Properties predicted by machine learning for real and hypothetical materials.

With ML-HSE06 + SOC, we obtain for In0.6875Al0.3125As0.9375Sb0.0625/Zn0.875Mg0.125Te on InP(001) (remark: this method failed a lab check) a conduction band discontinuity ΔEc (positive if higher in the second layer) of 1.13 eV.